{"formula": "cubic Rb2TeCl6(100) covered by cubic KBr(100), lattice match 2", "xc": "ML-r²SCAN+rVV10 with HSE06 band edges", "band offset VBM(film) − VBM(substrate) [eV]": -0.7}
{"formula": "La6CoSn2S14", "sg": "P3, trigonal", "case": "sulfur self-interstitial (S_i), optimal growth conditions for forming the defect", "xc": "ML-r²SCAN with HSE06 band edges", "remark": "further charges may be stable", "formation energy with the Fermi level at midgap [eV]": 1.1}